ML-r2SCAN with HSE06's shift gives a-(TeO₂)₀.₇₇(GeO₂)₀.₂₃ (remark: a learned potential made the glass; this method failed a lab check) an estimated Eg (Tauc) of 3.71 eV. ML-r2SCAN+U and HSE06 predicts that Na₃SnZrO₇P [P2₁/m] has a low-frequency dielectric constant of 13.8. ML-r2SCAN+rVV10 gives BiSnSr₂P [P2₁/m] a modulus of elasticity in shear of 14.3 GPa. ML-r²SCAN predicts that the (101̄4) face of Pt₃MnZr₂C₂O₁₆ [R3̄m] has a valence band maximum below the vacuum level of 6.23 eV. ML-r2SCAN+rVV10 with HSE06 band edges predicts that Nb(110) deposited on rock salt-structured KBr(110) has an n-SBH of 1.28 eV. ML-r2SCAN+rVV10 gives Ba4Sc2Te2S5 [P4/mbm] a hole eff. mass of 0.86 mₑ. ML-r²SCAN gives a-Ge₂₀As₁₇Se₆₃ (at.%) (remark: a learned potential made the glass) a dielectric constant κ (static) of 8.9. ML-DD-RSH-CAM with spin-orbit coupling predicts that In₂MgSeS₃ [C2/m] has an estimated E_gap of 2.31 eV. ML-r2SCAN+rVV10 predicts that Cu₂₇Al₉Sb₁₂Se₂₀ [R3̄m] has an unscreened plasma frequency of 1.76 eV. ML-r2SCAN+rVV10 predicts that the (1 1 0) face of PdSiSe₃ [C2/m] has a valence band maximum below the vacuum level of 5.91 eV. ML-r²SCAN predicts that HgBeGe₂As₄ [I4̄] has a r2SCAN-BTE orientationally averaged lattice thermal conductivity at 300 K in the isotopically pure limit of 7.0 W/(m·K). ML-r²SCAN gives Al₅Cr₄Zr [P4/mmm] an unscreened plasma frequency of 2.81 eV. ML-HSE06 predicts that the As vacancy in BiZnSr₂As [P2₁/m] (remark: further charges may be stable) has an E(+1/0) - E_VBM of 0.73 eV. ML-r2SCAN+rVV10 predicts that Li6TeSeO [C2] has an estimated E_gap of 3.40 eV. ML-r2SCAN+rVV10 predicts that Fd-3m MgCu2(110) on I-42d SiO2(110) (remark: this method failed a lab check) has a work of separation of 2.22 J/m^2. ML-r2SCAN+rVV10 predicts that a-C₇₀H₃₀ (density 2.063 g/cm³) (remark: a learned potential made the glass) has a tensile modulus of 196 GPa. ML-RPBE gives the (100) surface of V8Mn2Fe [C2/m] a DFT (RPBE) adsorption energy for O* of -2.50 eV. ML-r2SCAN+rVV10 gives PbTlLiBr₆ [P312] a hole eff. mass of 1.15 mₑ. ML-r2SCAN+U gives V₃Ni₂Ca₃O₁₂ [I4̄2d] a bulk modulus B of 120 GPa. ML-RPBE predicts that the (1 0 5) face of AlPtTa [Imm2] has a DFT (RPBE) adsorption energy for H* of -0.65 eV. ML-r²SCAN gives ZnCuMgSc [F4̄3m] an unscreened plasma frequency of 5.42 eV. ML-HSE06 predicts that Na₂YSnV₃O₁₂ [Cc] has an estimated E_gap of 4.70 eV. ML-r2SCAN with HSE06 band edges gives F on O's site in Bi12TiO20 [I23] (in the growth that favours it most) (remark: further charges may be stable) a ΔHf (EF = E_VBM + Eg/2) of -0.27 eV. ML-r2SCAN+rVV10 with HSE06 band edges gives C2/c Pd₅B₂(100) on a Fm3̄m CaS(100) substrate (remark: this method failed a lab check) an n-SBH of 1.21 eV.